Output of a DFT surrogate for materials that may not exist (not calculations).

VBTe3 (space group R-3c, #167), neutral missing B atom, at the B-rich extreme / ML-r2SCAN+U / defect formation energy 1.1 eV
Mg on diamond(001) / ML-r2SCAN / interface energy 3.5 J/m²
CdMgSe2 (space group Pmn21, #31), Cd self-interstitial / ML-HSE06 (remark: further charges may be stable) / transition level above valence band (+1/0) 2.1 eV
Hf3TiN4 (space group R-3m, #166), (10-14) surface plane / ML-r2SCAN / adsorption energy of S by r2SCAN -2.1 eV